Crystal, Symmetry, System, Theory, Remark, Result
LiCuCO₃, "P2₁/c, monoclinic", Zn at the Cu position (Zn_Cu), ML-r2SCAN with HSE06 band edges, further charges may be stable, (1+/0) charge transition level above the VBM 1.61 eV
ordered Ta₃W₁.₅Mo₀.₅(011) surface, "P2₁/m, monoclinic", -, ML-DFT (r2SCAN), -, work function φ 4.03 eV
Sc-Cu-Au compound Sc₄Cu₃Au, "Pmmm, orthorhombic", (211) slab, ML-DFT (r2SCAN), -, work function φ 3.43 eV
Ru-Al compound Ru₃Al₅, "P4̄n2, tetragonal", -, ML-DFT (r2SCAN), -, estimated band gap E_g 0.00 eV
SrSnO₃/Ba₀.₅Ca₀.₅SnO₃ grown on LaScO₃(001), -, -, an ML model of a dielectric-dependent hybrid+SOC, this method failed a lab check, E_c(second layer) - E_c(first layer) -0.34 eV
Os(0001) on BeO(10−10) (wurtzite structure), -, -, ML-r2SCAN+rVV10, this method failed a lab check, work of interfacial separation per unit area 0.86 J/m^2
RaBrF5, P-1, -, ML-PBE0, -, ε(0) 7.8
ordered K₁.₇₅Na₀.₂₅Sn₂O₃, "R3, rhombohedral", -, ML-hybrid DFT (HSE06), -, estimated band gap E_g 1.88 eV
mercury antimonide HgSb₂, "Pna2₁, orthorhombic", -, ML-r2SCAN+rVV10, without LO-TO splitting, ω_max(Γ) 178 cm-1
InGaN (18.75% In)/AlGaN (6.25% Al) grown on ZnO(0001), -, -, ML-HSE06+SOC, this method failed a lab check, E_v(first layer) - E_v(second layer) 0.18 eV
film of Pt(100) on tetragonal SnSe(101), -, -, ML-r2SCAN+rVV10 with HSE06 band edges, this method failed a lab check, Schottky barrier to the conduction band 0.23 eV
P21/c LaVO4(011) on R-3m Sr2NCl(0001), -, -, ML-r2SCAN+rVV10 with HSE06 band edges, -, E_v(film) - E_v(substrate) -3.29 eV
iron indium oxide Fe₄In₂O₉, "P3̄c1, trigonal", -, ML-PBE0, -, ε(0) 18.7
hafnium niobium sulfide Hf₅Nb₆S, "R3, rhombohedral", "Nb–Hf antisite pair, charge: 0", ML-DFT (r2SCAN), -, formation energy of a close antisite pair -0.04 eV
Ba₃Tm₂O₅I₂, "I4/mmm, tetragonal", -, ML-DFT (r2SCAN), -, E_f -3.19 eV atom⁻¹
film of Mo₂GaC(101̄0) on Pb₂O₃(101̄), -, -, ML-r2SCAN+rVV10 with HSE06 band edges, this method failed a lab check, Schottky barrier to the conduction band 0.34 eV